Estimated by a model fitted to DFT

Task: estimate the ML-predicted r2SCAN+rVV10 result for Mg2NF(001)/YCuO2(11-20).
Answer: ideal work of separation 1.4 J m⁻²